{"compound": "two-layer AuNi2TeSe", "method": "ML-r²SCAN+rVV10", "remark": "this method failed a lab check", "reversible work of separation per unit interface area [J/m2]": 0.482}
{"compound": "two-layer CdAlGaS4", "method": "ML-r²SCAN+rVV10", "remark": "this method failed a lab check", "reversible work of separation per unit interface area [J/m2]": 0.278}
{"compound": "two-layer CrSbSe3", "method": "ML-r²SCAN+rVV10", "remark": "this method failed a lab check", "reversible work of separation per unit interface area [J/m2]": 0.314}
{"compound": "bilayer ZrTeSe4", "method": "ML-r²SCAN+rVV10", "remark": "this method failed a lab check", "reversible work of separation per unit interface area [J/m2]": 0.274}
{"compound": "bilayer ThBiTe6", "method": "ML-r²SCAN+rVV10", "remark": "this method failed a lab check", "reversible work of separation per unit interface area [J/m2]": 0.314}
{"compound": "bilayer VO(OH)2", "method": "ML-r²SCAN+rVV10", "remark": "this method failed a lab check", "reversible work of separation per unit interface area [J/m2]": 0.933}
{"compound": "two-layer TaTe4Cl", "method": "ML-r²SCAN+rVV10", "remark": "this method failed a lab check", "reversible work of separation per unit interface area [J/m2]": 0.308}
{"compound": "bilayer AgS", "method": "ML-r²SCAN+rVV10", "remark": "this method failed a lab check", "reversible work of separation per unit interface area [J/m2]": 0.379}
{"compound": "two-layer TiNbSe4", "method": "ML-r²SCAN+rVV10", "remark": "this method failed a lab check", "reversible work of separation per unit interface area [J/m2]": 0.356}
{"compound": "two-layer TaCo2Te2", "method": "ML-r²SCAN+rVV10", "remark": "this method failed a lab check", "reversible work of separation per unit interface area [J/m2]": 0.378}
{"compound": "two-layer BaCNSBr(H2O)", "method": "ML-r²SCAN+rVV10", "remark": "this method failed a lab check", "reversible work of separation per unit interface area [J/m2]": 0.510}
{"compound": "two-layer HfGeS4", "method": "ML-r²SCAN+rVV10", "remark": "this method failed a lab check", "reversible work of separation per unit interface area [J/m2]": 0.278}
{"compound": "two-layer ThLaTe6", "method": "ML-r²SCAN+rVV10", "remark": "this method failed a lab check", "reversible work of separation per unit interface area [J/m2]": 0.364}
{"compound": "bilayer NbCoTe4", "method": "ML-r²SCAN+rVV10", "remark": "this method failed a lab check", "reversible work of separation per unit interface area [J/m2]": 0.365}
{"compound": "two-layer Ta2AgF12", "method": "ML-r²SCAN+rVV10", "remark": "this method failed a lab check", "reversible work of separation per unit interface area [J/m2]": 0.259}
{"compound": "two-layer PdOI2", "method": "ML-r²SCAN+rVV10", "remark": "this method failed a lab check", "reversible work of separation per unit interface area [J/m2]": 0.304}